| formula | symmetry | system | theory | remark | trap level E_t − E_v (0/+1) [eV] |
|---|---|---|---|---|---|
| Al2PN | P-3m1 | N vacancy | ML-hybrid DFT (HSE06) | further charges may be stable | 1.79 |
| Ba2Mg7H18 | P-1 | H vacancy | ML-hybrid DFT (HSE06) | further charges may be stable | 2.96 |
| cubic TaOsSb | F-43m, #216 | As substitutional on Os | ML-r2SCAN with HSE06 band edges | further charges may be stable | 1.25 |
| trigonal CaZn₂As₂ | P-3m1, #164 | O substitutional on As | ML-r2SCAN with HSE06 band edges | further charges may be stable | 0.54 |
| Sb24BAs7S48 | Cm | Sb vacancy | ML-hybrid DFT (HSE06) | further charges may be stable | 0.59 |
| K8P2S | Immm | interstitial K | ML-r2SCAN with HSE06 band edges | further charges may be stable | 1.44 |
| rhombohedral Li₅Mn₇O₁₆ | R3, #146 | Y substitutional on Mn | ML-r2SCAN with HSE06 band edges | further charges may be stable | 0.76 |
| orthorhombic Sr₃Ta₃P₃N₈O₆ | P2₁2₁2, #18 | N on the O site | ML-DD-RSH-CAM | further charges may be stable | 0.72 |
| HgCd3Se4 | Pmn21 | P on Se's site | ML-hybrid DFT (HSE06) | further charges may be stable | 0.14 |
| monoclinic ScCuTeS | P2₁/c, #14 | H interstitial defect | ML-r2SCAN with HSE06 band edges | further charges may be stable | 0.41 |
| rhombohedral Zn₃InGaO₆ | R3m, #160 | H interstitial defect | ML-r2SCAN with HSE06 band edges | further charges may be stable | 2.78 |
| orthorhombic barium fluorozirconate | Cmme, #67 | Cl substitutional on F | ML-r2SCAN with HSE06 band edges | further charges may be stable | 2.36 |
| orthorhombic FeInZrSe₃ | Cmcm, #63 | Pr substitutional on In | ML-hybrid DFT (HSE06) | further charges may be stable; 4f levels left out | 0.65 |
| NaLaSe2 | R-3m | La on Na's site | ML-r2SCAN+rVV10 with HSE06 band edges | further charges may be stable | 2.78 |
| tetragonal ordered Mg₀.₄Cd₀.₆Se | I-4m2, #119 | In substitutional on Cd | ML-hybrid DFT (HSE06) | further charges may be stable | 2.24 |
| orthorhombic titanium(IV) oxide | Pbcn, #60 | Cl substitutional on O | ML-r2SCAN with HSE06 band edges | further charges may be stable | 3.77 |